Rough figures, taken from calculations and perturbed at random

We ran approximate HSE06 on one F atom in place of a host O atom adjacent to La on the Al sublattice in alpha-Al2O3 and found that its binding energy (positive if they attract) (F_O(+1) + La_Al(+1) → F_O–La_Al(+2)) is 0.31 eV. When a complex of a vacant O site and a H_i interstitial in monoclinic HfO2 is calculated with approximate HSE06, the charge-conserving binding energy for v_O(0) + H_i(-1) → v_O–H_i(-1) is 0.63 eV. We ran approximate HSE06 on the F_i defect as a nearest neighbour of P occupying one Si site in 4H-SiC [P63mc] and found that its reaction energy gain for P_Si(+1) + F_i(+1) → P_Si–F_i(+2) is -0.47 eV.